Crystal & Space group & Method & Result \\
\hline
AlN(000-1)/NbNi$_{3}$ interface & - & ML-r2SCAN & interface energy 2.45 J/m² \\
(110)-oriented orthorhombic C1 Fe6 Ta2 surface & Pmmm & ML-r2SCAN & work function 4.58 eV \\